Learned estimates of DFT results for real and hypothetical materials (not calculations)

Ba3Sc(GeO3)F7 [Cmcm], Ba and Sc on each other's sites, charge: 0
functional: ML-r2SCAN
swap energy ΔE_swap for two nearby atoms: 3.15 eV

Zr2Zn16Al [R3m], Zn–Al antisite pair, charge: 0
functional: ML-r2SCAN
swap energy ΔE_swap for two nearby atoms: 0.12 eV

RuPdO4 [Cmmm], Pd and Ru on each other's sites, charge: 0
functional: ML-r2SCAN
swap energy ΔE_swap for two nearby atoms: 0.28 eV

Ca2MgO3 [Immm], Ca–Mg antisite pair, charge: 0
functional: ML-r2SCAN
swap energy ΔE_swap for two nearby atoms: 0.10 eV

CsGaSb4 [Pnma], Sb–Cs antisite pair, charge: 0
functional: ML-r2SCAN+rVV10
swap energy ΔE_swap for two nearby atoms: 2.08 eV

VNd2 [P6_222], Nd–V antisite pair, charge: 0
functional: ML-r2SCAN
swap energy ΔE_swap for two nearby atoms: 1.32 eV

Ba2CaPd3O6 [Fmmm], Ba–Ca antisite pair, charge: 0
functional: ML-r2SCAN
swap energy ΔE_swap for two nearby atoms: 1.93 eV

Zn7Pd(O2)8 [R-3], Pd–Zn antisite pair, charge: 0
functional: ML-r2SCAN
swap energy ΔE_swap for two nearby atoms: 0.57 eV

Cu2Ga3 [P-3m1], Ga and Cu on each other's sites, charge: 0
functional: ML-r2SCAN
swap energy ΔE_swap for two nearby atoms: 0.79 eV

BiGaS3 [Pcca], Bi–Ga antisite pair, charge: 0
functional: ML-r2SCAN+rVV10
swap energy ΔE_swap for two nearby atoms: 1.55 eV

HfMoO4 [Pmna], Mo–Hf antisite pair, charge: 0
functional: ML-r2SCAN
swap energy ΔE_swap for two nearby atoms: 0.55 eV

K3NSO3 [R3c], N–O antisite pair, charge: 0
functional: ML-r2SCAN
swap energy ΔE_swap for two nearby atoms: 1.42 eV

TaSi2 [Cmce], Ta–Si antisite pair, charge: 0
functional: ML-r2SCAN
swap energy ΔE_swap for two nearby atoms: 4.25 eV

BiV2O4 [Fd-3m], Bi and V on each other's sites, charge: 0
functional: ML-r2SCAN+U
swap energy ΔE_swap for two nearby atoms: 2.11 eV

Co5B2Te [I4/mcm], B–Co antisite pair, charge: 0
functional: ML-r2SCAN
swap energy ΔE_swap for two nearby atoms: 2.54 eV

Sr2Mg2In [C2/c], In–Mg antisite pair, charge: 0
functional: ML-r2SCAN
swap energy ΔE_swap for two nearby atoms: 0.29 eV